This document contains no calculations or measurements, only machine-learned estimates of what each named method would give. Some random noise has been added.

In this work, the binding energy (separated minus paired, all defects neutral) for a complex of one Cd atom in place of a host Ti atom and Sc substituting for Sr at nearest-neighbour separation in tetragonal SrTiO3 at the ML-HSE06 level is 3.2 eV.
In ML-HSE06, the defect binding energy (pair and separate parts all uncharged, positive means bound) associated with a pair of adjacent defects in In0.5Ga0.5As, with In and Ga in alternate (001) planes (the real alloy is mostly random) comprising one Hf atom in place of a host In atom and substitutional S on the As site is about 0.61 eV.
The predicted neutral complex binding energy for zinc-blende InP containing an interstitial Co atom and Co at an interstitial site as nearest neighbours, using ML-HSE06, is about 1.6 eV.
For the neutral-pair binding energy for the nearest-neighbour configuration of substitutional Bi on the Te site and an adsorbed H atom in monolayer MoTe2, the ML-HSE06 value is about 1.86 eV.
The entry for an interstitial Ta atom and Bi on the N sublattice in adjacent positions in the cubic BN lattice records the ML-HSE06 defect-pair binding energy (all species neutral, positive for attraction) as about 0.9 eV.
